ML-DFT-r2SCAN predicts that WRhIn<sub>5</sub> intermetallic [P4/mmm] has a ΔH<sub>f</sub> of 0.00 eV per atom.
ML-DFT-r2SCAN gives a dilute solid solution of hafnium in face-centered cubic palladium an enthalpy of dissolution of the solute from its elemental form of -3.78 eV.
ML-r²SCAN+rVV10 predicts that amorphous Se56Ti32Zr12 oxide (remark: a learned potential made the glass) has a volumetric mass density of 4.23 g/cm^3.
ML-DFT-r2SCAN predicts that Cu<sub>3</sub>Sr<sub>2</sub> intermetallic [I4/mmm] has a shear modulus G of 17.7 GPa.
ML-r²SCAN+rVV10 with HSE06 band edges gives Sr on Au's site in Ag3AuS2 [I4132] (in the growth that favours it most) (remark: further charges may be stable) a defect formation energy with E<sub>F</sub> halfway between the VBM and CBM of 1.51 eV.
an ML model of a dielectric-dependent hybrid + SOC predicts that the junction between Ba<sub>0.5</sub>Pb<sub>0.5</sub>Hf<sub>0.75</sub>Ti<sub>0.25</sub>O<sub>3</sub> and KTaO<sub>3</sub>, coherently strained to (001)-oriented Ba<sub>0.5</sub>Sr<sub>0.5</sub>TiO<sub>3</sub> (remark: this method failed a lab check) has a CBO (KTaO<sub>3</sub> − Ba<sub>0.5</sub>Pb<sub>0.5</sub>Hf<sub>0.75</sub>Ti<sub>0.25</sub>O<sub>3</sub>) of -0.65 eV.
ML-r²SCAN with HSE06 band edges gives ScNi<sub>2</sub>Ga/H-terminated diamond(001) (remark: this method failed a lab check) an n-type barrier height of 4.53 eV.
ML-r²SCAN+rVV10 predicts that a (112) slab of CaY<sub>2</sub>HgSe<sub>5</sub> (calcium yttrium mercury selenide) [I4/mcm] has a valence band maximum below the vacuum level of 5.58 eV.
ML-DFT-r2SCAN gives Cd on SiGe(001) a γ<sub>int</sub> of 0.72 J m⁻².
ML-DFT-HSE06 predicts that Y<sub>19</sub>Te<sub>8</sub>C<sub>3</sub>Se<sub>6</sub> [R-3m] has an estimated energy gap of 0.00 eV.
ML-DFT-r2SCAN gives BSi<sub>2</sub> [Fm-3m] (remark: without LO-TO splitting) a highest phonon wavenumber at q = 0 (without LO–TO splitting) of 658 cm^-1.
ML-DFT-r2SCAN gives Ag<sub>5</sub>Ga<sub>5</sub>Al<sub>2</sub> intermetallic [Cmme] a plasma energy of 5.85 eV.
ML-DFT-r2SCAN gives Mg in the Ta matrix (T = 650 K) a Gibbs free energy of grain boundary segregation of -0.64 eV.
ML-r²SCAN with HSE06 band edges gives the N<sub>O</sub> defect in BaMoO<sub>6</sub>Se [P2<sub>1</sub>/c] (at the allowed chemical potentials that minimize its formation energy) (remark: further charges may be stable) a defect formation energy with E<sub>F</sub> halfway between the VBM and CBM of 4.14 eV.
ML-DFT-HSE06 gives Li2MgGe2Te4 [R-3m] an ion-clamped dielectric constant of 12.4.
ML-r²SCAN+U+rVV10 predicts that RbSrUCl<sub>6</sub> (rubidium strontium uranium chloride) [P-31c] has an effective mass of holes of 48 m_0.
an ML model of the study of adsorption in HSE06+D4 (starting from r²SCAN's structures) gives Zr<sub>3</sub>SiC (010) [Cmcm] a H adsorption energy (HSE06+D4) of -1.13 eV.
ML-DFT-HSE06 predicts that Na<sub>3</sub>BiSe<sub>3</sub> (sodium bismuth selenide) [I-43m] has an estimated energy gap of 2.62 eV.
ML-r²SCAN+rVV10 gives monolayer SnSe<sub>2</sub> in contact with CuZn(110) an unrelaxed work of adhesion of 3.77 J m⁻².
ML-DFT-HSE06 predicts that the H<sub>i</sub> defect in ordered Mg<sub>0.25</sub>Hg<sub>0.75</sub>Se [P-43m] (remark: further charges may be stable) has a (0/+1) defect level above the top of the valence band of 0.78 eV.
ML-HSE06 + SOC predicts that GaAs0.9375P0.0625/Zn0.5625Mg0.4375Se on InP(001) (remark: this method failed a lab check) has a VBO (GaAs<sub>0.9375</sub>P<sub>0.0625</sub> − Zn<sub>0.5625</sub>Mg<sub>0.4375</sub>Se) of 1.34 eV.
ML-r²SCAN with HSE06 band edges gives interstitial Li in MoFe2P12 [Pbcn] (remark: further charges may be stable) a (0/+1) defect level above the top of the valence band of 0.56 eV.
ML-r²SCAN+rVV10, averaged at 300 K gives TiYSbO<sub>6</sub> [P312] an avg. m<sub>h</sub>* of 4.6 m_0.
ML-DFT-r2SCAN predicts that Cs<sub>3</sub>AgF<sub>6</sub> (cesium silver fluoride) [P2<sub>1</sub>/c] has an effective mass of electrons of 13.9 m_0.